Estimated by a model fitted to DFT

## Pmn21 Cu2ZnSiS4 (010)/P63mc GaN (10-10) junction
ML-estimated r2SCAN+rVV10 results
ideal work of separation: 0.7 J/m²

## I4/mcm Co2B(110) on Fm-3m Ir(111)
ML-estimated r2SCAN+rVV10 results
ideal work of separation: 5.1 J/m²

## Fd-3m Ge(111) on P21/m Zn3Mo2O9(001)
ML-estimated r2SCAN+rVV10 results
ideal work of separation: 1.1 J/m²

## R-3 Y6WO12 (10-11)/Fm-3m Mg2Sn (111) junction
ML-estimated r2SCAN+rVV10 results
ideal work of separation: 1.5 J/m²

## Fm-3m Ca(111) on R-3c CaCO3(0001)
ML-estimated r2SCAN+rVV10 results
remark: this method failed a lab check: work of separation
ideal work of separation: 0.9 J/m²

## P21/m TiS3(001) on P21/c HfO2(10-1)
ML-estimated r2SCAN+rVV10 results
ideal work of separation: 0.5 J/m²

## Pnma PtSi (100)/Pa-3 PdAs2 (100) junction
ML-estimated r2SCAN+rVV10 results
ideal work of separation: 2.1 J/m²

## Pnma CoB(001) on Fd-3m NdMg2(111)
ML-estimated r2SCAN+rVV10 results
ideal work of separation: 3.5 J/m²

## Fm-3m Au (111)/R-3m RbPrSe2 (0001) junction
ML-estimated r2SCAN+rVV10 results
remark: this method failed a lab check: work of separation
ideal work of separation: 0.5 J/m²

## Fm-3m InTe (100)/Pm-3m Ca3BiN (100) junction
ML-estimated r2SCAN+rVV10 results
remark: this method failed a lab check: work of separation
ideal work of separation: 1 J/m²

## Fm-3m Rh(110) on Fd-3m Ge(110)
ML-estimated r2SCAN+rVV10 results
remark: this method failed a lab check: work of separation
ideal work of separation: 4 J/m²

## Fm-3m Pt (111)/I41/amd YSi2 (001) junction
ML-estimated r2SCAN+rVV10 results
ideal work of separation: 4 J/m²

## P-3m1 PtTe2(0001) on Pm-3m YAg(100)
ML-estimated r2SCAN+rVV10 results
ideal work of separation: 2.3 J/m²

## Ga(010) on IrO2(100) (rutile structure)
ML-estimated r2SCAN+rVV10 results
remark: this method has passed no lab check, and failed one on pairs that react
ideal work of separation: 3.3 J/m²

## R-3 ZnPdF6 (0001)/R-3c AlF3 (0001) junction
ML-estimated r2SCAN+rVV10 results
ideal work of separation: 0.5 J/m²

## P21/c SrNb2O6 (010)/Cc Ga2Se3 (010) junction
ML-estimated r2SCAN+rVV10 results
ideal work of separation: 0.6 J/m²

## Fm-3m Pd(111) on P-3m1 ZrSe2(0001)
ML-estimated r2SCAN+rVV10 results
remark: this method failed a lab check: work of separation
ideal work of separation: 1.4 J/m²

## P4/mbm RbAlF4 (001)/Fm-3m Li2Se (111) junction
ML-estimated r2SCAN+rVV10 results
ideal work of separation: 0.2 J/m²

## Fm-3m Tl2PtCl6 (100)/Fm-3m Xe (100) junction
ML-estimated r2SCAN+rVV10 results
ideal work of separation: 0.1 J/m²

## Cmcm ZrSi2 (001)/Pm-3m FeRh (110) junction
ML-estimated r2SCAN+rVV10 results
ideal work of separation: 3.3 J/m²

## CuPd (110) coating on SrO-terminated SrTiO3 (001)
ML-estimated r2SCAN+rVV10 results
remark: this method failed a lab check: a work of adhesion's change between two substrates
ideal work of separation: 1 J/m²

## P4/mmm TiAlN2 (110) [rock salt (100)]/Cmcm InI (010) junction
ML-estimated r2SCAN+rVV10 results
remark: this method failed a lab check: work of separation
ideal work of separation: 0.6 J/m²

## Cd (0001) coating on Mo2N (101)
ML-estimated r2SCAN+rVV10 results
remark: this method has passed no lab check, and failed one on pairs that react
ideal work of separation: 1.8 J/m²

## P6/mmm YSi2 (10-10)/P63/mcm Sc5Si3 (0001) junction
ML-estimated r2SCAN+rVV10 results
ideal work of separation: 2.7 J/m²